Neural-network predictions for real and hypothetical materials (not calculations).

Calculations on Y2SrSe2S2 in No. 10 with ML-r2SCAN and r2SCAN+rVV10 yield a static k value of 12.4.
With ML-HSE, we obtain for C12H23PSn in P-1 a predicted bandgap energy of 4.33 eV.